Within ML-r2SCAN, YPtSO6 [P312] is found to have a stiffness matrix element C$_{33}$ of 186 GPa.